Be6Al15Hg4B5S40 (space group P-4, No. 81), neutral S-site vacancy (V_S), S-rich / ML-r2SCAN+rVV10 / formation energy E_f 1.83 eV
Ti5Ge2Sb2 (space group Cmce), neutral Sb vacancy, Sb-rich / ML-DFT (r2SCAN) / formation energy E_f 3.19 eV
SrCaTa3NbSi8O28 (space group P1, No. 1), neutral O-site vacancy (V_O), O-rich / ML-DFT (r2SCAN) / formation energy E_f 5.26 eV
Pb3CdHf4O14 (space group R-3m, No. 166), neutral O-site vacancy (V_O), O-rich / ML-DFT (r2SCAN) / formation energy E_f 0.34 eV
HfSnS3 (space group R-3, No. 148), neutral S-site vacancy (V_S), S-rich / ML-HSE06+D3 / formation energy E_f 3.27 eV
Pr2InSe (space group Cmcm), neutral In vacancy, In-rich / ML-DFT (r2SCAN) / formation energy E_f 2.29 eV
InAl3As4 (space group P-43m), neutral Al vacancy, Al-rich / ML-DFT (r2SCAN) / formation energy E_f 4.60 eV
Hf5Nb4C6 (space group C2/m, No. 12), neutral C-site vacancy (V_C), C-rich / ML-DFT (r2SCAN) / formation energy E_f 2.40 eV
Hf2Au2Cd (space group P4_2/mnm, No. 136), neutral Hf-site vacancy (V_Hf), Hf-rich / ML-DFT (r2SCAN) / formation energy E_f 2.40 eV
CaNiGe2O6 (space group C2/c), neutral O vacancy, O-rich / ML-r2SCAN+U / formation energy E_f 3.65 eV
Ca5Ge3Se11 (space group C2/m, No. 12), neutral Se-site vacancy (V_Se), Se-rich / ML-hybrid DFT (HSE06) / formation energy E_f 1.17 eV
U2Al5FeGe3Rh (space group I4/mmm, No. 139), neutral Rh-site vacancy (V_Rh), Rh-rich / ML-DFT (r2SCAN) / formation energy E_f 3.73 eV